Machine-learning estimates, not calculations

| crystal | method | separation work [J m⁻²] |
|---|---|---|
| Re(0001) [P6_3/mmc] deposited on Zr3Al3C5(0001) [P6_3/mmc] | estimated r²SCAN+rVV10 | 3.47 |